Estimates from a network trained on simulations for possibly hypothetical materials.

[ML-DFT-r2SCAN] W-Zn compound WZn3 in I-4, #82: rigidity modulus = 71 GPa